A machine-learned model estimated all of the following values to approximate the stated functional; they are not calculations or measurements. Some random noise has been added.

For the W(110)/TaN-ended Ta2N(10-11) (ε-Fe2N structure) interface with O impurities at 1.1e15 cm⁻² (remark: not checked against measurements), ML-r2SCAN gives the work of separation as about 1.7 J/m2.
Going by ML-r2SCAN+rVV10, the work of separation for the Cd(0001)/rock salt-type HfC(001) stack with 13.1 atoms of O per square nanometre between the layers (remark: this method has passed no lab check, and failed one on pairs that react) should be 1.2 J/m2.
For a system consisting of monolayer MoSe2 containing a single O adatom and the Mo vacancy as nearest neighbours, the ML-HSE06 pair binding energy (energy of the isolated neutral defects minus that of the neutral pair) is 1.3 eV.
ML-HSE06 puts the neutral complex binding energy for Co at an interstitial site immediately neighbouring the F-on-Ge substitution in germanium at 2.3 eV.
For reference, the ML-r2SCAN dopant segregation energy (best interface site relative to the semiconductor interior, negative if the interface is preferred) for the WGe2 (MoSi2 type)/Si(111) interface with In on the Si sublattice (remark: an idealized interface) is -1.4 eV.
The ML-HSE06 pairwise binding energy for a single S atom replacing O and an interstitial Al atom side by side in tetragonal SrTiO3 (remark: all defects neutral) is about 0.7 eV.
With exchange and correlation described by ML-r2SCAN+rVV10, the impurity-modified work of separation for NiAl(110) on MoSi2(001) (molybdenum disilicide structure) with B at a dose of 9.8e14 cm^-2 between them (remark: this method has passed no lab check, and failed one on pairs that react) is 2.87 J/m2.
